Machine-learning estimates.

[ML-r2SCAN] Y4Sb3S in Cmmm: energy of formation = -1.59 eV/atom
[ML-r2SCAN] amorphous Ni65Y18B12Si5 (remark: a learned potential made the glass): formation energy = -0.32 eV/atom
[ML-HSE06 on a learned potential's paths] GeSb2Te4 in R-3m, Ge vacancy hopping, ion charge: 2, path: the easiest: migration barrier = 1.43 eV
[ML-r2SCAN+rVV10 with HSE06 band edges] Mg(0001)/Ca3SiO(100) stack (remark: this method failed a lab check): electron barrier = 0.79 eV
[ML-r2SCAN+rVV10] Ga(010) on Mo-terminated Mo3Si(110) (A15 type) (remark: this method failed a lab check): work of separation = 3.52 J/m²
[ML-r2SCAN+rVV10 with HSE06 band edges] Pd(111) on LiCl(001) (rock salt structure): electron barrier = 4.34 eV
[ML-r2SCAN+U+rVV10] titanium chromium oxide TiCr2O8 in P-1: energy of formation = -2.02 eV/atom
[ML-r2SCAN+rVV10] Sc2ZrIr3SnSb2 in Cmc2_1: bulk modulus = 150 GPa